Surrogate-model predictions

ML-r2SCAN gives Cr atom at an interstitial site in the +3 charge state in SiC [F-43m] (3C) a migration energy of 3.18 eV.

ML-predicted HSE06 predicts that one Re atom in place of a host Hf atom paired with one Y atom in place of a host Zr atom at nearest-neighbour distance in Hf0.5Zr0.5O2 in hafnia's polar orthorhombic form, with Hf and Zr in alternate (001) planes (remark: shallow levels aren't counted) has a +2/+1 level, VBM-referenced of 2.47 eV.